Machine-learning estimates, not calculations

Calculations on Ce(001) on PtSi(210) (MnP structure) with ML-estimated r²SCAN+rVV10 (remark: this method has passed no lab check, and failed one on pairs that react) yield an interface separation energy of 3.3 J/m^2.
Calculations on oP10-CrB4(001)/cubic Li2Se(111) with ML-estimated r²SCAN+rVV10 (remark: this method failed a lab check: work of separation) yield a work of separation per unit area of 0.9 J/m^2.
With ML-estimated r²SCAN+rVV10, we obtain for Pb(001) on SrSnO3(001) (orthorhombic perovskite structure) (remark: this method failed a lab check: a work of adhesion's change between two substrates) an interface separation energy of 0.8 J/m^2.
Calculations on hexagonal BaAg5(0001)/hexagonal V2AlC(0001) with ML-estimated r²SCAN+rVV10 yield a work of separation per unit area of 3.1 J/m^2.